Estimated by a model fitted to DFT

Formula; Theory; Remark; Work of separation [J/m²]
B6O(0001) with a ZrB2(0001) overlayer; ML-estimated r2SCAN+rVV10; this method failed a lab check: work of separation; 5
Fd-3m C(111) on I41/a BaAu2O4(110); ML-estimated r2SCAN+rVV10; -; 2.1
Ti3AlC2(0001) with a ZrB12(111) overlayer; ML-estimated r2SCAN+rVV10; -; 8.1
rutile-type TiO2(101) with a Cd(0001) overlayer; ML-estimated r2SCAN+rVV10; this method failed a lab check: a work of adhesion's change between two substrates; 0.6
F-43m AlSb(110) on Fm-3m PbSe(111); ML-estimated r2SCAN+rVV10; -; 0.4
CuCrO2(1-102) with a PbZrO3(001) overlayer; ML-estimated r2SCAN+rVV10; -; 1.8
BeP2(110) with a PtTe(0001) overlayer; ML-estimated r2SCAN+rVV10; this method failed a lab check: work of separation; 0.3
P42/mnm MoO2(001) on Fm-3m ZrO2(110); ML-estimated r2SCAN+rVV10; this method failed a lab check: work of separation; 1.6